Compound, Symmetry, Case, Theory, Remark, Result
glassy Sb38Te20Ge42, -, -, ML-r²SCAN+rVV10, a learned potential made the glass, Young modulus 38.1 GPa
cubic magnesium germanide (Mg2Ge), "Fm-3m, #225", Ge vacancy, ML-HSE, further charges may be stable, (+1/0) CTL above the VBM 0.49 eV
CaPtPd2, P4/mmm, -, ML-r²SCAN, -, plasma energy ħω_p 5.15 eV
NiAl (110) on a Sr-ended SrHfO3 (010) (orthorhombic perovskite type) substrate, -, -, ML-r²SCAN+rVV10 with HSE06 band edges, -, Schottky barrier to the conduction band 2.05 eV
stannite CZTSe, -, (101) facet, ML-r²SCAN, -, specific surface energy 0.45 J m-2
cubic Pd7Se, "Fm-3m, #225", (311) facet, ML-RPBE, -, DFT-RPBE COOH adsorption energy -0.64 eV
tetragonal GaBF4, "I-42m, #121", -, "ML-HSE06 with spin-orbit coupling where it matters, over all directions", -, electron effective mass 0.87 m₀
amorphous Si56Al26Mo14Ti4 oxide, -, -, ML-r²SCAN+rVV10, a learned potential made the glass, mass density 2.81 g cm⁻³